Estimates from a network trained on simulations for materials that may not exist:

monoclinic CoP₂ (cobalt diphosphide) in P2₁/c, sulfur substitutional on phosphorus (S_P); ML-DD-RSH-CAM (remark: further charges may be stable); transition level above valence band (+1/0) 0.6 eV